Estimates, from a fitted model

# ML-estimated conduction-band effective mass [m₀]; ML-estimated modulus of compression [GPa]; ML-estimated static dielectric constant; ML-estimated thermal conductivity [W/(m K)]; ML-estimated T_m [K]
Pb<sub>0.42</sub>Ge<sub>0.58</sub>Se = 0.221, 39.0, 30.5, 0.66, 890
SrAlFeO<sub>4</sub> = 12.9, 94, 11.2, 3.73, 1800
Mo<sub>2</sub>Se<sub>3</sub>O = 0.73, 53, 13.7, 15.9, 1400
KSe = 0.472, 18.3, 6.5, 1.10, 880
BrCr = 2.62, 25.5, 8.3, 2.08, 1100
Cs<sub>2</sub>HoFeO<sub>4</sub> = 6.4, 61, 12.8, 1.91, 1600
RbHgSb = 0.0497, 22.6, 13.6, 1.16, 780
CsHgSb = 0.084, 20.0, 13.9, 0.98, 750